- Na2Li6GeS5 (C2): ML-DFT (r2SCAN) shear elastic modulus 23 GPa
- Ag2Bi2O3 (P-1), (010) surface: ML-DFT (r2SCAN) E_surf 0.4 J/m2
- (010) TiBi surface (Cmcm, No. 63): ML-DFT (r2SCAN) E_ad of O using r²SCAN -2.9 eV
- Pd solute in hcp Co at 800 K: ML-DFT (r2SCAN) ΔG_seg at grain boundaries -0.3 eV
- amorphous B83Ti17 oxide: ML-r2SCAN+rVV10 (remark: a learned potential made the glass) mass density (ρ) 2.2 g/cm3
- CrNbC (P63, No. 173), neutral C vacancy (V_C), C-rich chemical potentials: ML-DFT (r2SCAN) formation energy E_f 2.0 eV
- Be6SnC4 (P2/m, No. 10): ML-hybrid DFT (HSE06) predicted band gap E_g 1.0 eV
- In0.125Al0.875P/AlP0.4375Sb0.5625 on GaP(001): ML-HSE06 + SOC (remark: this method failed a lab check) valence-band edge of In0.125Al0.875P above that of AlP0.4375Sb0.5625 -1.3 eV
- Be/InAs(100) stack: ML-DFT (r2SCAN) γ_int 1.5 J/m2
- Ba4SbP8Ru3Se7O21 (P-1): ML-hybrid DFT (HSE06) predicted band gap E_g 1.4 eV
- In0.3125Ga0.6875As/In0.1875Al0.8125As0.5625Sb0.4375 on AlAs0.0625Sb0.9375(001): ML-HSE06 + SOC (remark: this method failed a lab check) conduction-band edge of In0.1875Al0.8125As0.5625Sb0.4375 above that of In0.3125Ga0.6875As 1.1 eV
- HfS3(001) with a LaPd3(100) overlayer: ML-r2SCAN+rVV10 with HSE06 band edges (remark: this method failed a lab check) Schottky barrier to the conduction band 0.2 eV
- (0001) Zr4W3Au5 surface (R-3m, No. 166): ML-DFT (PBEsol) E_surf 1.4 J/m2
- crystalline ScTiN2 on an amorphous Al2O3 substrate, with 2 interfacial O atoms per nm²: ML-DFT (r2SCAN) (remark: a learned potential made the glass) unrelaxed interfacial separation energy per unit area 3.3 J/m2
- β-Al0.25In0.25Ga1.5O3/β-Al0.75In0.5Ga0.75O3 heterojunction, coherently strained to (−201)-oriented β-Al1.25Ga0.75O3: an ML model of a dielectric-dependent hybrid + SOC (remark: this method failed a lab check) conduction-band edge of β-Al0.75In0.5Ga0.75O3 above that of β-Al0.25In0.25Ga1.5O3 0.0 eV
- HgTeS3 (P21/c, No. 14): ML-DFT (r2SCAN) shear elastic modulus 10 GPa